Estimates, from a fitted model

ML-estimated bandgap [eV]:
La₅P₂S₉Cl₃ = 3.1
CdSbBrO₂ = 3.0
Ni0.536Cu0.134S2 = 0.8
BaCu₂Ge₀.₂₈Sn₀.₇₂Se₄ = 1.6
FeSeO₃ = 2.6
K₂CoGe₃Se₈ = 1.8
P-3c1 Ta2Ni4O9 = 3.4
K₂La₇YTa₂O₁₈ = 4.6